| formula | symmetry | functional | strongest infrared line [cm-1] |
|---|---|---|---|
| AgCo2F5 | Imma | ML-r2SCAN and HSE06 | 381 |
| K2ScGaS5 | Cmc2_1 | ML-r2SCAN+rVV10 and r2SCAN | 259 |